formula & symmetry & method & surface energy per unit area [J/m²] \\
\hline
(110) CaPdAl$_6$ surface & P4/mmm & ML-r²SCAN & 1.17 \\